ML-r²SCAN, quasi-harmonic to first order predicts that lead tin oxide (PbSn9O20) (space group #65) has a mean linear thermal expansion coefficient at room temperature from r2SCAN of 3.8 10⁻⁶/K.
ML-r²SCAN+rVV10 with HSE06 band edges gives Pt(111) (Fm-3m) on top of AlSb(100) (F-43m), coincidence cell 2 (remark: this method failed a lab check) a Φ_Bn of 1.17 eV.
ML-r²SCAN+rVV10 with HSE06 band edges predicts that C2/c LuNbO4(110) on R-3m RbTbSe2(10-11) (remark: 4f levels left out) has a barrier height for holes going from the film to the substrate of -2.05 eV.
ML-r²SCAN+rVV10 with HSE06 band edges gives the Be_Mg defect in magnesium beryllium sulfide (Mg3BeS4) (space group #31) (remark: further charges may be stable) a donor level (1+/0) above E_v of 0.37 eV.
an ML model of a dielectric-dependent hybrid + SOC predicts that PbTiO3/PbTi0.5Ge0.5O3 on Ba0.5Pb0.5Hf0.25Sn0.75O3(001) (remark: this method failed a lab check) has a barrier height for holes going from the first layer to the second layer of 0.13 eV.
ML-DFT-r2SCAN predicts that the (010) surface plane of NaCaBr3Cl2 (space group #62) has a surface energy of 0.14 J/m^2.
ML-r²SCAN with HSE06 band edges predicts that Fe3Si on N-terminated diamond(001) (remark: this method failed a lab check) has a Φ_Bn of 3.14 eV.
ML-r²SCAN+rVV10 with HSE06 band edges gives the Sb_Se defect in ScSbSe3 (space group #62) (in the growth environment that most promotes this defect) (remark: further charges may be stable) an E_form (E_F at midgap) of 1.04 eV.
ML-r²SCAN+U predicts that Ge5O12 (space group #5) has an effective mass of electrons of 1.43 m0.
ML-r²SCAN+rVV10 predicts that intermetallic BaNa8Bi6 (space group #148) has a Drude plasma energy ħΩ_p of 1.71 eV.
ML-r²SCAN+rVV10 with HSE06 band edges gives the Au(100)/ML TiS3 junction (remark: this method failed a lab check) a Φ_Bn of 0.25 eV.
ML-r²SCAN+rVV10 gives the (110) surface plane of tantalum aluminum nitride (Ta3Al2N) (space group #213) a surface energy of 2.67 J/m^2.
ML-DFT-HSE06 predicts that CdFeTi(PO4)3 (space group R3c) has an ε_inf of 3.29.
ML-HSE06 + SOC predicts that GaAs0.875Sb0.125/Al0.3125Ga0.6875As0.6875Sb0.3125 on In0.125Al0.25Ga0.625As(110) (remark: this method failed a lab check) has a barrier height for holes going from the first layer to the second layer of -0.10 eV.
ML-r²SCAN+rVV10 gives potassium yttrium neptunium telluride (K3Y3NpTe8) (space group #166) an effective mass of electrons of 3.9 m0.
ML-r²SCAN+U gives MgMnF4 (space group Cmmm) (remark: without LO-TO splitting) a top zone-centre optical mode of 507 cm-1.
ML-DFT-r2SCAN predicts that europium germanide (Eu4Ge3) (space group #220) has a ΔE_f of -0.73 eV/atom.
ML-DFT-r2SCAN gives Si4Sb (space group #164) a K_0 of 43.1 GPa.
ML-HSE06 + SOC gives the Ge/GaAs1−xPx (x = 0.875) heterojunction (substrate: Si(001)) (remark: this method failed a lab check) a barrier height for electrons going from the first layer to the second layer of 0.07 eV.
ML-r²SCAN+rVV10 gives magnesium platinum hydride (MgPtH) (space group #187) a K_0 of 125 GPa.
ML-DFT-r2SCAN predicts that the (100) surface plane of silver yttrium sulfide (AgY3S4) (space group #221) has a surface energy of 0.53 J/m^2.
ML-DFT-r2SCAN predicts that disodium ditungstate (space group #2) has a r2SCAN-BTE orientationally averaged lattice thermal conductivity at room temperature in the isotopically pure limit of 1.58 W/mK.
ML-DFT-r2SCAN gives iron thorium telluride (FeTh2Te5) (space group #15) (at 300 kelvin) a k_L (no isotope scattering) of 0.98 W/mK.
ML-r²SCAN with HSE06 band edges predicts that IrSn2 in contact with GaN(10-10) (remark: this method failed a lab check) has a Φ_Bn of 1.29 eV.